Machine-learning estimates, not calculations

## film of RuAl (100) [Pm-3m] on MoTe2 (001) [P21/m]
ML-r2SCAN+rVV10 results
work of separation: 2.26 J/m²

## film of TiGa3 (101) [I4/mmm] on TiAl3 (101) [I4/mmm]
ML-r2SCAN+rVV10 results
work of separation: 4 J/m²

## Li (110) bonded to CaWO4 (112) (scheelite type)
ML-r2SCAN+rVV10 results
remark: this method failed a lab check: a work of adhesion's change between two substrates
work of separation: 1.14 J/m²

## film of In (001) [I4/mmm] on Y2GeO5 (10-1) [C2/c]
ML-r2SCAN+rVV10 results
remark: this method failed a lab check: work of separation
work of separation: 0.5 J/m²

## film of Cu2GeTe3 (121) [Imm2] on NiGe (001) [Pnma]
ML-r2SCAN+rVV10 results
work of separation: 1.25 J/m²

## Fm-3m Rb2O(111) on P-4m2 InGaAs2(100) [zincblende (110)]
ML-r2SCAN+rVV10 results
work of separation: 0.39 J/m²

## Y (0001) bonded to LaScO3 (100) (orthorhombic perovskite type)
ML-r2SCAN+rVV10 results
remark: this method failed a lab check: a work of adhesion's change between two substrates
work of separation: 1.98 J/m²

## film of AlB2 (10-11) [P6/mmm] on Ge2As2Te5 (0001) [P-3m1]
ML-r2SCAN+rVV10 results
remark: this method failed a lab check: work of separation
work of separation: 0.56 J/m²

## film of Tc (10-10) [P63/mmc] on Ti (10-11) [P63/mmc]
ML-r2SCAN+rVV10 results
work of separation: 5.3 J/m²

## CuAu(101) on BaWO4(001) (scheelite structure)
ML-r2SCAN+rVV10 results
remark: this method failed a lab check: a work of adhesion's change between two substrates
work of separation: 0.61 J/m²

## film of NiSi2 (111) [Fm-3m] on LaVO4 (010) [P21/c]
ML-r2SCAN+rVV10 results
remark: this method failed a lab check: work of separation
work of separation: 0.84 J/m²

## film of ScPt (110) [Pm-3m] on BN (0001) [P63/mmc]
ML-r2SCAN+rVV10 results
remark: this method failed a lab check: work of separation
work of separation: 0.36 J/m²

## Cmc21 Al4CO4(010) on P63/mmc MoS2(0001)
ML-r2SCAN+rVV10 results
work of separation: 0.24 J/m²

## film of RuO2 (100) [P42/mnm] on NdPt2 (110) [Fd-3m]
ML-r2SCAN+rVV10 results
work of separation: 3.43 J/m²

## film of NdCd (110) [Pm-3m] on PbO (100) [Pbcm]
ML-r2SCAN+rVV10 results
remark: this method failed a lab check: work of separation
work of separation: 0.8 J/m²

## film of Hf5Te4 (110) [I4/m] on CaAl4O7 (110) [C2/c]
ML-r2SCAN+rVV10 results
remark: this method failed a lab check: work of separation
work of separation: 1.33 J/m²

## film of CuAl (11-2) [C2/m] on BaAg2 (112) [Imma]
ML-r2SCAN+rVV10 results
work of separation: 1.85 J/m²

## Cmcm La3TaO7(100) on P4/nmm CaHBr(001)
ML-r2SCAN+rVV10 results
work of separation: 0.34 J/m²

## film of TmIn3 (100) [Pm-3m] on MgSb2O6 (100) [P42/mnm]
ML-r2SCAN+rVV10 results
remark: this method failed a lab check: work of separation
work of separation: 3.06 J/m²

## film of Si3Ge (112) [P-4m2] [diamond structure (110)] on SrNb2O6 (010) [P21/c]
ML-r2SCAN+rVV10 results
work of separation: 1.34 J/m²

## film of Pd2Ge (10-10) [P-62m] on Nb3Ge (110) [Pm-3n]
ML-r2SCAN+rVV10 results
work of separation: 4.29 J/m²

## film of MoO2 (100) [P42/mnm] on Ir3Si (101) [I4/mcm]
ML-r2SCAN+rVV10 results
work of separation: 2.11 J/m²

## film of Cu2SnTe3 (121) [Imm2] on TiSi2 (010) [Fddd]
ML-r2SCAN+rVV10 results
work of separation: 1.52 J/m²

## film of ZrN (100) [Fm-3m] on MnGa (001) [P4/mmm]
ML-r2SCAN+rVV10 results
work of separation: 2.25 J/m²